Estimates, from a fitted model

For each compound: ML-estimated Young's modulus [GPa]; ML-estimated Debye temperature [K]; ML-estimated volume per atom V₀ [Å³]
Cu$_{2}$Zr | 119 307 15.29
Li$_{2}$InZnMn$_{6}$ | 115 365 15.03
Sc5Mn2.55Ge0.45 | 98 340 19.76
Zr$_{6}$BSiC$_{4}$ | 323 618 14.08
Os$_{0.14}$Ru$_{0.86}$AsS | 257 473 15.99
NbAl12 | 127 451 16.99
CrCoPO4 | 139 510 11.16
TaCN$_{2}$ | 209 428 11.14
Fe$_{0.75}$Cu$_{0.25}$ | 139 363 12.13
Zr$_{0.8}$V$_{0.2}$C [Fm$\bar{3}$m, #225] | 408 702 12.30
SiO$_{4}$N$_{4}$H$_{10}$ | 28.2 397 8.35
YSiBi3O8 | 109 314 14.34
Ta$_{0.43}$Ti$_{0.36}$V$_{0.1932}$Fe$_{0.0168}$C | 493 675 10.49
Li$_{2}$TeW$_{2}$O$_{10}$ | 140 408 11.25
Ta$_{0.41}$Fe$_{0.59}$ | 273 383 13.60
Fe0.96Co0.04 | 203 461 11.78
WZrTiC$_{3}$ | 470 674 11.12
Mn$_{5}$Si$_{0.06}$P$_{0.94}$B$_{2}$ [I4/mcm, #140] | 286 590 9.99
NbNiNdHfC$_{5}$Ta | 303 490 12.24
ScAuCe | 65 178 25.1
Co3.05Al0.95N0.95 | 247 469 10.28
PbTiTa$_{2}$O$_{8}$ | 188 395 12.79
ZnGe$_{2}$BaO$_{6}$ | 102 373 14.11
Ta$_{0.77}$Zr$_{0.23}$C | 494 615 11.32